Surrogate-model predictions

When a F–H defect pair (F_Si–H_i) in silicon is calculated with ML-estimated hybrid DFT (HSE06), the binding energy E_b for F_Si^• + H_i^• ⇌ (F_Si-H_i)^•• (isolated defects minus complex) is 2.18 eV.

We ran estimated hybrid DFT (HSE06) on an In–Na defect pair (In_Ge–Na_i) in germanium and found that its binding energy E_b for E_F at the VBM (isolated defects minus complex) is 0.42 eV.

We ran surrogate hybrid DFT (HSE06) on an In–H defect pair (In_Mo–H_i) in molybdenite (molybdenum(IV) sulfide) [No. 194] and found that its binding energy E_b for E_F at midgap (isolated defects minus complex) is 1.16 eV.

When a F–O defect pair (F_N–O_i) in h-boron nitride [No. 194] is calculated with estimated hybrid DFT (HSE06), the binding energy E_b for F_N^× + O_i^× ⇌ (F_N-O_i)^× (isolated defects minus complex) is 5.81 eV.

When the complex formed by a N-on-S substitution and the vanadium interstitial in zinc blende ZnS [No. 216] is calculated with estimated hybrid DFT (HSE06), the binding energy E_b for neutral defects (isolated defects minus complex) is 3.8 eV.

We ran surrogate hybrid DFT (HSE06) on a La–P defect pair (La_Si–P_N) in β-silicon nitride (remark: shallow levels aren't counted) and found that its E_c − ε(0/−1) is 3.51 eV.

We ran ML-DFT (r2SCAN) on vanadium diffusing interstitially in bulk 2H-tungsten diselenide [No. 194] (q = +2) and found that its migration barrier is 1.52 eV.

We ran surrogate hybrid DFT (HSE06) on W on Hf's site next to interstitial Be in HfO2 [Pca21] and found that its binding energy E_b for W_Hf′′ + Be_i^× ⇌ (W_Hf-Be_i)′′ (isolated defects minus complex) is 1.28 eV.

When a Cu–La defect pair (Cu_Sn–La_Sn) in romarchite (stannous oxide) is calculated with ML-predicted hybrid DFT (HSE06), the binding energy E_b for E_F at midgap (isolated defects minus complex) is 0.5 eV.

When a vacancy–Co defect pair (V_Sb–Co_i) in gallium antimonide is calculated with estimated hybrid DFT (HSE06), the binding energy E_b for neutral defects (isolated defects minus complex) is 1.59 eV.

We ran surrogate hybrid DFT (HSE06) on an Al–Li defect pair (Al_C–Li_i) in diamond (carbon) and found that its binding energy E_b for Al_C′ + Li_i^• ⇌ (Al_C-Li_i)^× (isolated defects minus complex) is 1.92 eV.

We ran ML-estimated hybrid DFT (HSE06) on a W–Mn defect pair (W_Sc–Mn_i) in C-type scandium(III) oxide and found that its binding energy E_b for neutral defects (isolated defects minus complex) is 1.15 eV.

When Sr on In's site next to Ti on In's site in bixbyite In2O3 [Ia-3] is calculated with estimated hybrid DFT (HSE06) (remark: shallow levels aren't counted), the ε(+2/+1) − E_v is 0.13 eV.

When S on O's site next to interstitial C in beta-Ga2O3 [C2/m] is calculated with ML-hybrid DFT (HSE06), the binding energy E_b for S_O^× + C_i^•• ⇌ (S_O-C_i)^•• (isolated defects minus complex) is -0.02 eV.

We ran ML-estimated hybrid DFT (HSE06) on a Cl–Si defect pair (Cl_O–Si_Y) in C-type yttrium(III) oxide and found that its binding energy E_b for neutral defects (isolated defects minus complex) is 2.13 eV.

When the complex formed by the Ni interstitial and the vanadium interstitial in aluminum arsenide is calculated with surrogate hybrid DFT (HSE06), the binding energy E_b for Ni_i^× + vanadium_i^•• ⇌ (Ni_i-vanadium_i)^•• (isolated defects minus complex) is 0.27 eV.

When a Sc–Y defect pair (Sc_Al–Y_Al) in alpha-aluminium oxide [No. 167] is calculated with ML-estimated hybrid DFT (HSE06), the binding energy E_b for neutral defects (isolated defects minus complex) is 0.11 eV.

We ran ML-estimated hybrid DFT (HSE06) on Be on C's site next to S on C's site in 4H-SiC [P63mc] (remark: shallow levels aren't counted) and found that its ε(+2/+1) − E_v is 0.2 eV.

When a Sb–Ta defect pair (Sb_Ga–Ta_Ga) in gallium(III) phosphide is calculated with ML-estimated hybrid DFT (HSE06), the binding energy E_b for Sb_Ga^× + Ta_Ga^• ⇌ (Sb_Ga-Ta_Ga)^• (isolated defects minus complex) is 0.37 eV.

When a Si–Ti defect pair (Si_Sn–Ti_Sn) in rutile stannic oxide is calculated with ML-estimated hybrid DFT (HSE06) (remark: shallow levels aren't counted), the E_c − ε(+1/0) is 2.11 eV.

When Sn diffusing interstitially in orthorhombic disilicon dinitride oxide [No. 36] (q = 0) is calculated with surrogate DFT (r2SCAN), the migration barrier is 0.85 eV.

When Cr migration by the interstitial mechanism in AlN [P63mc] (wurtzite, charge +1) is calculated with estimated DFT (r2SCAN), the migration barrier is 2.14 eV.

When H diffusing interstitially in anatase titania [No. 141] (q = -1) is calculated with ML-hybrid DFT (HSE06), the migration barrier is 0.77 eV.

We ran surrogate hybrid DFT (HSE06) on a C–Mn defect pair (C_Si–Mn_i) in zinc blende Si0.5Ge0.5 (compositionally ordered alloy) and found that its binding energy E_b for neutral defects (isolated defects minus complex) is 0.37 eV.